CoMn₃ in P1, triclinic, (11-2) surface plane | ML-r²SCAN | work function φ: 4.49 eV
V₂CuO₆ in C2/c, monoclinic | ML-r²SCAN+U | electron band mass: 6.5 mₑ
Ti₃Bi₂K₂O₁₀ in Aea2, orthorhombic | ML-r²SCAN+rVV10 | E_f: -2.62 eV atom⁻¹
melt-quenched amorphous hafnium zirconium oxynitride (Hf₀.₇Zr₀.₃O₁.₂₁₇N₀.₅₂₂) | ML-r²SCAN+rVV10 (remark: a learned potential made the glass) | ΔE_form: -3.07 eV atom⁻¹
Rb3GdV2O8 in P-3m1, Ca on Rb's site | ML-DD-RSH-CAM (remark: further charges may be stable) | transition level ε(0/1-) measured from the VBM: 6.28 eV
melt-quenched amorphous Ge₀.₄₄Se₀.₂₄Te₀.₂₁In₀.₁₁ | ML-r²SCAN+rVV10 (remark: a learned potential made the glass) | E-modulus: 35.2 GPa
In0.8125Ga0.1875As0.3125P0.6875/Hg0.4375Mg0.5625Se on GaAs(110) | ML-HSE06 + spin-orbit coupling (remark: this method failed a lab check) | ΔEc (Hg₀.₄₃₇₅Mg₀.₅₆₂₅Se relative to In₀.₈₁₂₅Ga₀.₁₈₇₅As₀.₃₁₂₅P₀.₆₈₇₅): -0.29 eV
Pb₈Ga₃ScO₁₄ in R-3m, rhombohedral | ML-r²SCANh | predicted bandgap: 3.19 eV
NiHfO₄ in C2/m, monoclinic | ML-r²SCAN | mh: 2.53 mₑ
Sn₂Al₂MgN₂ in R-3m, rhombohedral, (01-15) surface plane | ML-r²SCAN | work function φ: 3.95 eV
Cs3Zn2CdF9 in P-3m1 | ML-r²SCAN | electron band mass: 0.46 mₑ
AuY₇S₅ in Cmcm, orthorhombic | ML-r²SCAN+rVV10 | E_f: -1.96 eV atom⁻¹